Ni(BF$_4$)$_2$ [C2/m, no. 12]
functional: ML-r2SCAN
effective mass (holes): 22.6 mₑ

Cs$_2$K$_2$TeSe [P4mm, no. 99]
functional: ML-r2SCAN+rVV10
effective mass (holes): 2.58 mₑ